Surrogate-model predictions

According to surrogate HSE06, the O monovacancy in the first coordination shell of one F atom in an interstitial position in α-quartz SiO2 has a pair binding energy at total charge -1 of 0.49 eV.
At the surrogate HSE06 level, the Ca_Hf-Fe_i pair in monoclinic HfO2 [P21/c] shows a binding energy (positive if they attract) (Ca_Hf(-2) + Fe_i(+3) → Ca_Hf–Fe_i(+1)) of 2.1 eV.
At the ML-predicted HSE06 level, one Cl atom in place of a host C atom adjacent to the N_C substitutional defect in 4H-SiC shows a charge-neutral pair binding energy of 1.12 eV.
According to estimated HSE06, substitutional Ca on the Al site adjacent to Be substituting for Al in sapphire (Al2O3) (remark: shallow levels aren't counted) has a -1/-2 level, VBM-referenced of 2.12 eV.
According to ML-HSE06, the -2 state of C in interstitial configuration in ZrO2 (tetragonal) has a migration barrier of 1.59 eV.
At the ML-HSE06 level, fluorine in place of one phosphorus atom paired with substitutional magnesium on the gallium sublattice in zinc-blende GaP [F-43m] (remark: shallow levels aren't counted) shows a 0/-1 thermodynamic level (from VBM) of 1.47 eV.
According to ML-estimated HSE06, the P_In-Si_In pair in bixbyite In2O3 has a binding energy of the neutral pair of 0.84 eV.
According to ML-predicted HSE06, substitutional calcium on the zirconium sublattice next to lutetium substituting for hafnium in HfZrO4 [Pc] (an ordered alloy) has a binding energy associated with Ca_Zr(0) + Lu_Hf(-1) → Ca_Zr–Lu_Hf(-1) of 0.31 eV.
At the ML-estimated HSE06 level, the H interstitial directly beside Ca substituting for Ti in anatase (TiO2) (remark: shallow levels aren't counted) shows a (+2/+1) level measured from the valence band maximum of 0.7 eV.
At the ML-estimated HSE06 level, one Ca atom in place of a host Al atom adjacent to one Sc atom in place of a host Al atom in wurtzite AlN (remark: shallow levels aren't counted) shows a ε(0/-1) above the valence band maximum of 1.08 eV.
At the estimated HSE06 level, a complex of Li at a site normally held by Ga and one Y atom in place of a host Ga atom at nearest-neighbour separation in wurtzite GaN [P63mc] shows a charge-conserving binding energy for Li_Ga(-2) + Y_Ga(0) → Li_Ga–Y_Ga(-2) of 0.16 eV.
According to ML-estimated HSE06, the Ta_Ga-Cu_i complex in beta-Ga2O3 [C2/m] (remark: shallow levels aren't counted) has a transition level for +2/+1 relative to the VBM of 3.18 eV.
According to ML-r2SCAN, Sb in interstitial configuration, q = +1 in zinc-blende AlAs has a migration barrier of 1.05 eV.
According to ML-predicted HSE06, a nearest-neighbor pair of a Be interstitial and Li on the In site in crystalline InGaZnO4, with Ga and Zn ordered in rows (remark: shallow levels aren't counted) has a position of the +1/0 level above the VBM of 0.35 eV.